| formula | space group | system | functional | remark | result |
|---|---|---|---|---|---|
| Mg2Sn | Fm-3m | - | ML-DFT (r2SCAN) | - | mean linear thermal expansion at 300 K 15 ppm/K |
| Pm$\bar{3}$m YPt$_3$(110)/P6$_3$mc ZnS(10$\bar{1}$0) [4H polytype] Schottky contact | - | - | ML-r2SCAN+rVV10 with HSE06 band edges | this method failed a lab check | electron barrier 1.6 eV |
| rhombohedral Y$_3$MgAu$_4$ | R$\bar{3}$m, no. 166 | - | ML-DFT (r2SCAN) | - | resistivity at 300 K 46 μΩ cm |
| ZnTe$_{0.5625}$Se$_{0.4375}$/In$_{0.3125}$Al$_{0.6875}$As$_{0.375}$P$_{0.625}$ heterojunction (substrate: GaAs(001)) | - | - | ML-HSE06 with spin–orbit coupling | this method failed a lab check | electron barrier from the first layer into the second -0.3 eV |
| SrNiLa₂In₄ | R-3m | - | ML-DFT (r2SCAN) | - | shear modulus 21 GPa |
| Ni(001)/LaScO$_3$(010) interface | - | - | ML-r2SCAN+rVV10 with HSE06 band edges | - | electron barrier 3.1 eV |
| TiN(001)/Ta$_2$Si(112) interface | - | - | ML-r2SCAN+rVV10 | this method failed a lab check | work of separation 2.5 J/m² |
| triclinic C$_{15}$H$_{12}$CuF$_3$N$_4$O$_3$S | P$\bar{1}$, no. 2 | - | ML-hybrid DFT (HSE06) | - | predicted band gap 3.3 eV |
| crystalline MoScN$_2$/ZrO$_2$, with 2 interfacial O atoms per nm² | - | - | ML-DFT (r2SCAN) | a learned potential made the glass | unrelaxed work of separation 4.0 J/m² |
| Pr6Mg4ZnGeO16 | I222 | - | ML-DFT (r2SCAN) | without LO-TO splitting | highest zone-center phonon frequency 717 cm⁻¹ |
| amorphous Ge25As22S53 | - | - | ML-DFT (r2SCAN) | a learned potential made the glass | static dielectric constant 9 |
| Cu₂CdGeSeS₃ | No. 8 | Hᵢ defect | an ML model of the study of a defect (r2SCAN, against HSE06's band edges) | further charges may be stable | defect's formation energy in mid-gap, under the growth that favours it 1.6 eV |
| tetragonal MgAgSe$_2$S (210) | P4/mbm, no. 127 | - | ML-DFT (r2SCAN) | - | surface energy 0.3 J/m² |
| AuS2 | Pa-3 | - | ML-DFT (r2SCAN) | - | predicted band gap 0.0 eV |
| CsCoP3O9 | P-6c2 | - | ML-r2SCAN+U and HSE06 | - | electronic permittivity 2.5 |
| Ir(110)/1L-ZrS$_3$ contact | - | - | ML-r2SCAN+rVV10 with HSE06 band edges | this method failed a lab check | electron barrier 0.3 eV |